Estimates, from a fitted model

# ML-estimated band gap [electron volts]
In0.79Ga0.21P0.2As0.8 is 0.81
Zn6Se5Br2 is 2.55
Cu2SrSiS4 is 3.05
Na2Se1.84PtO0.16 is 1.35
Sm2Hf2O7 is 4.97
HfGeSe4 is 1.27
NaCaAs is 1.45
AlAgZrS4 is 1.94
W0.49Mo0.51O2 is 0.91
RbPr2AgS4 is 2.12
SrLi2SnSe4 is 2.25
AuS2Cl4 is 2.30
RbTi0.8Si0.2PO5 is 3.34
CoHgSBr is 1.83
Fe0.07Ga1.93O3 is 4.34
Tb0.96Sm0.04H3O3 is 5.45